Estimates for ideal, clean interfaces

Task: estimate the surrogate r²SCAN+rVV10 result for the Ti₂GaN(0001) (P6₃/mmc)/InP(110) (F-43m) interface (remark: this method failed a lab check: work of separation).
Answer: work of separation 3.04 J/m²

Task: estimate the surrogate r²SCAN+rVV10 result for the ThTe(110) (Pm-3m)/MoO₂(001) (P4₂/mnm) interface.
Answer: work of separation 2.32 J/m²

Q: What does surrogate r²SCAN+rVV10 give for the Cu(110) (Fm-3m)/Ti₂AlN(0001) (P6₃/mmc) interface?
A: The work of separation is 4.21 J/m².

Task: estimate the surrogate r²SCAN+rVV10 result for the Cu(100) (Fm-3m)/Ca₂Si(100) (Pnma) interface (remark: this method failed a lab check: work of separation).
Answer: work of separation 1.47 J/m²

Q: What does surrogate r²SCAN+rVV10 give for the Dy₂O₂Te(101) (I4/mmm)/MgAl₂Se₄(0001) (R-3m) interface?
A: The work of separation is 0.32 J/m².

Task: estimate the surrogate r²SCAN+rVV10 result for the Nb₂₁S₈(100) (I4/m)/Zr(0001) (P6₃/mmc) interface.
Answer: work of separation 3.6 J/m²

Q: What does surrogate r²SCAN+rVV10 give for the TiAl(001) (P4/mmm)/Pt₃Ge₂(100) (Pnma) interface?
A: The work of separation is 4.51 J/m².

Q: What does surrogate r²SCAN+rVV10 give for the YRh₂(100) (Fd-3m)/Ag₂ZnSnS₄(103) (I-42m) interface (remark: this method failed a lab check: work of separation)?
A: The work of separation is 3.15 J/m².

Task: estimate the surrogate r²SCAN+rVV10 result for Re(0001) on Ga₂O₃(0001) (corundum type) (remark: this method failed a lab check: a work of adhesion's change between two substrates).
Answer: work of separation 1.44 J/m²

Task: estimate the surrogate r²SCAN+rVV10 result for Pm-3m HfRu(110) on Fm-3m Cu(100).
Answer: work of separation 3.6 J/m²

Q: What does surrogate r²SCAN+rVV10 give for the Bi₂Ru₂O₇(111) (Fd-3m)/RbDyS₂(0001) (R-3m) interface (remark: this method failed a lab check: work of separation)?
A: The work of separation is 0.41 J/m².

Task: estimate the surrogate r²SCAN+rVV10 result for the HfB₁₂(110) (Fm-3m)/BaSnO₃(110) (Pm-3m) interface (remark: this method failed a lab check: work of separation).
Answer: work of separation 3.29 J/m²

Task: estimate the surrogate r²SCAN+rVV10 result for the TmNiSb(110) (F-43m)/AgAlTe₂(110) (I-42d) interface.
Answer: work of separation 1.53 J/m²

Q: What does surrogate r²SCAN+rVV10 give for the YSi₂(001) (I4₁/amd)/LaCuOSe(102) (P4/nmm) interface (remark: this method failed a lab check: work of separation)?
A: The work of separation is 1.33 J/m².

Task: estimate the surrogate r²SCAN+rVV10 result for the CoB(001) (Pnma)/SrO(100) (Fm-3m) interface (remark: this method failed a lab check: work of separation).
Answer: work of separation 1.11 J/m²

Task: estimate the surrogate r²SCAN+rVV10 result for P-3m1 Sm2O2S(0001) on P-1 Bi4O7(010).
Answer: work of separation 0.85 J/m²

Task: estimate the surrogate r²SCAN+rVV10 result for R-3 Mo3Te4(01-12) on Pm-3m YAg(110).
Answer: work of separation 1.55 J/m²

Task: estimate the surrogate r²SCAN+rVV10 result for the CuSe₂(001) (Pnnm)/NaHoS₂(10-14) (R-3m) interface (remark: this method failed a lab check: work of separation).
Answer: work of separation 0.54 J/m²

Q: What does surrogate r²SCAN+rVV10 give for the Ti₃InN(110) (Pm-3m)/ZrGeO₄(001) (I4₁/a) interface (remark: this method failed a lab check: work of separation)?
A: The work of separation is 3.15 J/m².

Task: estimate the surrogate r²SCAN+rVV10 result for Sr(111) on Al-ended 211 MAX-structured Nb₂AlC(0001) (remark: this method has passed no lab check, and failed one on pairs that react).
Answer: work of separation 1.72 J/m²

Task: estimate the surrogate r²SCAN+rVV10 result for the LaMg₂(111) (Fd-3m)/Y₂C(10-14) (R-3m) interface.
Answer: work of separation 1.5 J/m²

Task: estimate the surrogate r²SCAN+rVV10 result for Ibam Ba2ZnBi2(010) on Ama2 Sr2GeSe4(010).
Answer: work of separation 0.61 J/m²

Q: What does surrogate r²SCAN+rVV10 give for Pm-3n Nb3Au(111) on P-3m1 PtSe2(0001)?
A: The work of separation is 2.59 J/m².

Q: What does surrogate r²SCAN+rVV10 give for CuPd(110) on Nb2C(01−11) (anti-CdI2 structure) (remark: this method has passed no lab check, and failed one on pairs that react)?
A: The work of separation is 3.6 J/m².